A fitted model's guesses for materials that may not exist (not calculations).

We ran ML-r²SCAN on amorphous Si27.5Ge4.7Sr1.7O66.1 (remark: a learned potential made the glass) and found that its static relative permittivity is 4.61.